Values estimated by a neural network for possibly hypothetical materials (not calculations):

ML-r2SCAN+rVV10 run on GeBr₂ (P6/mmm) finished: bandgap pressure coefficient αP = -82 meV/GPa
ML-r2SCAN+rVV10 run on Ge₂₆H₂₀O₄ (P1̄) finished: bandgap pressure coefficient αP = -87 meV/GPa